Output of a DFT surrogate for known or invented materials (not first-principles results)

ML-r2SCAN+rVV10 run on amorphous Sb35Ge21Se44 (remark: a learned potential made the glass) finished: volumetric mass density = 5.22 g/cc
ML-r2SCAN+rVV10 run on Si₀.₄₃Y₀.₃₁Al₀.₁₉B₀.₀₇O₁.₇₂ glass (remark: a learned potential made the glass) finished: volumetric mass density = 3.44 g/cc
ML-r²SCAN run on non-crystalline Fe₀.₅₅Zn₀.₂₉As₀.₁₆ (remark: a learned potential made the glass) finished: volumetric mass density = 7.40 g/cc
ML-r2SCAN+rVV10 run on Al₀.₄₆Mg₀.₂₈Si₀.₁₈Ca₀.₀₈O₁.₄₁ glass (remark: a learned potential made the glass) finished: volumetric mass density = 2.91 g/cc
ML-r²SCAN run on non-crystalline Zr₀.₆₄B₀.₁₈W₀.₁₈ (remark: a learned potential made the glass) finished: volumetric mass density = 8.24 g/cc
ML-r2SCAN+rVV10 run on Si₀.₈₃K₀.₁₇O₁.₇₅ glass (remark: a learned potential made the glass) finished: volumetric mass density = 2.23 g/cc
ML-r2SCAN+rVV10 run on Si₀.₆₈Ge₀.₁₈Na₀.₁₄O₁.₇₉ glass (remark: a learned potential made the glass) finished: volumetric mass density = 2.60 g/cc
ML-r2SCAN+rVV10 run on Ta₀.₇Sc₀.₂₃Ge₀.₀₇O₂.₂₃ glass (remark: a learned potential made the glass) finished: volumetric mass density = 6.86 g/cc
ML-r2SCAN+rVV10 run on S₀.₄₆Ge₀.₃₈Sb₀.₀₈As₀.₀₈ glass (remark: a learned potential made the glass) finished: volumetric mass density = 3.82 g/cc
ML-r2SCAN+rVV10 run on Se₀.₅₅S₀.₂₆Cr₀.₁₉ glass (remark: a learned potential made the glass) finished: volumetric mass density = 3.82 g/cc
ML-r2SCAN+rVV10 run on Se₀.₇₉S₀.₀₉As₀.₀₇Si₀.₀₅ glass (remark: a learned potential made the glass) finished: volumetric mass density = 3.92 g/cc
ML-r2SCAN+rVV10 run on amorphous S57Zr33W10 oxide (remark: a learned potential made the glass) finished: volumetric mass density = 3.83 g/cc
ML-r2SCAN+rVV10 run on Ti₀.₅₇W₀.₄₃O₂.₄₃ glass (remark: a learned potential made the glass) finished: volumetric mass density = 4.89 g/cc
ML-r2SCAN+rVV10 run on S₀.₄₁In₀.₃₁Ag₀.₂₈ glass (remark: a learned potential made the glass) finished: volumetric mass density = 6.08 g/cc
ML-r2SCAN+rVV10 run on amorphous In71Mn23Hf6 oxide (remark: a learned potential made the glass) finished: volumetric mass density = 6.56 g/cc
ML-r2SCAN+rVV10 run on Zn₀.₅In₀.₃₃Si₀.₁₇O₁.₃₃ glass (remark: a learned potential made the glass) finished: volumetric mass density = 5.49 g/cc